Properties predicted by machine learning for materials that may not exist (not calculations).

When Ni6CuAl5 (Immm) is calculated with ML-r2SCAN, the incompressibility is 180 GPa.
When SiZrON glass (35.6 at.% Si, 5.8 at.% Zr, 10.6 at.% O and 48.1 at.% N) is calculated with ML-r2SCAN+rVV10 (remark: a learned potential made the glass), the material density is 3.38 g/cc.
We ran ML-r2SCAN on Sc$_{4}$RuGa$_{3}$ (P4/mmm) and found that its incompressibility is 99 GPa.
When Nb3Se4 (C2/m) is calculated with ML-r2SCAN, the incompressibility is 90 GPa.
When SrP(10$\bar{1}$0) with an In(101) overlayer is calculated with ML-r2SCAN+rVV10 with HSE06 band edges (remark: this method failed a lab check), the n-type barrier height is 0.33 eV.
When P2S5 (Fdd2) is calculated with ML-r2SCAN+rVV10, the hole effective mass m$_{p}$* is 3.8 m_0.
When a (211) slab of ScTi$_{2}$InC (P4/mmm) is calculated with ML-r2SCAN, the electron work function is 3.44 eV.
When a (01$\bar{1}$5) slab of Ti$_{15}$CrC$_{13}$ (R3m) is calculated with an ML model of the study of adsorption in HSE06+D4 (starting from r2SCAN's structures), the CO adsorption energy (HSE06+D4) is -3.31 eV.
We ran ML-HSE06 on a (100) slab of SrNiCr$_{2}$O$_{8}$ (C2/m) (from the bulk band edges) and found that its E$_{vac}$ − E$_{VBM}$ is 9.18 eV.
When tantalum niobium yttrium oxide glass (Nb/(Ta+Nb+Y) = 0.44, Y/(Ta+Nb+Y) = 0.1) is calculated with ML-r2SCAN+rVV10 (remark: a learned potential made the glass), the E is 78 GPa.
We ran ML-r2SCAN+rVV10 with HSE06 band edges on Si at the In position (SiIn) in Mg$_{2}$InSbTe$_{2}$ (P3m1) (remark: further charges may be stable) and found that its (0/+1) thermodynamic transition level above the valence band edge is 1.25 eV.
When BeZnSi$_{2}$As$_{4}$ (P1) is calculated with ML-r2SCAN+rVV10, the isotopically pure average lattice thermal conductivity at 300 K (r2SCAN, BTE) is 36 W/mK.
We ran ML-r2SCAN+rVV10 on a learned potential's paths on interstitial Mg (Mg$_\text{i}$) diffusion in ordered Hg$_{0.25}$Mg$_{0.75}$Te (P$\bar{4}$3m) (ion charge: 2, path: the easiest) and found that its diffusion energy barrier is 0.76 eV.
We ran ML-r2SCAN+U+rVV10 on K$_{3}$TiVICl$_{9}$ (C2/c) and found that its hole effective mass m$_{p}$* is 5.5 m_0.
When the dilute limit of Mn doping in Au is calculated with ML-r2SCAN, the ΔH$_{sol}$ (elemental solute reference) is -0.88 eV.
When Sb(0001) on Ga-ended Ti2GaC(0001) (211 MAX structure) is calculated with ML-r2SCAN+rVV10 (remark: this method failed a lab check), the interfacial work of separation is 0.82 J/m^2.
We ran ML-HSE06 on Zn at the vanadium position (Zn$_\text{V}$) in Ca$_{2}$V$_{2}$O$_{7}$ (C2/m) (remark: further charges may be stable) and found that its (0/+1) thermodynamic transition level above the valence band edge is 1.86 eV.
We ran ML-r2SCAN+rVV10 on YTaO$_{4}$(010) covered by Al$_{3}$Sc(111) (remark: this method failed a lab check) and found that its interfacial work of separation is 0.77 J/m^2.
When Hf$_{5}$B$_{6}$ (Cmmm) is calculated with ML-r2SCAN, the average linear thermal expansivity at T = 300 K is 5.7 ppm/K.
When the β-(Al$_{x}$Ga$_{1-x}$)$_{2}$O$_{3}$ (x = 0.125)/β-Al$_{1.25}$In$_{0.25}$Ga$_{0.5}$O$_{3}$ heterojunction on β-Al$_{0.25}$In$_{0.5}$Ga$_{1.25}$O$_{3}$(010) is calculated with an ML model of a dielectric-dependent hybrid+SOC (remark: this method failed a lab check), the valence band lineup (β-Al$_{0.25}$Ga$_{1.75}$O$_{3}$ measured from β-Al$_{1.25}$In$_{0.25}$Ga$_{0.5}$O$_{3}$) is 0.21 eV.
We ran ML-r2SCAN+rVV10 on Sc$_{2}$CBi$_{2}$ (R$\bar{3}$m) and found that its incompressibility is 53 GPa.
When CaPdGe2 (P21/m) is calculated with ML-r2SCAN, the estimated energy gap is 0.00 eV.
When C$_{12}$H$_{13}$Cl$_{3}$O (P$\bar{4}$m2) is calculated with ML-r2SCAN+rVV10, the CBM effective mass is 4.9 m_0.
We ran ML-HSE06 on the (100) surface of Sb2SSe2 (C2/m) (from the bulk band edges) and found that its E$_{vac}$ − E$_{VBM}$ is 5.37 eV.